ML-r2SCAN predicts that Ag1 Cu1 Mg3 in P2₁/m has a reflectance at the dip of 72 %.
ML-r²SCAN+rVV10 gives Bi2 Cu1 Sr1 in Cmcm a reflectance at the dip of 40 %.
ML-r2SCAN gives Au3 Ba2 Th2 in R3̄m a reflectance at the dip of 43 %.
ML-r2SCAN gives Au2 In1 Sn2 in P4/mbm a reflectance at the dip of 74 %.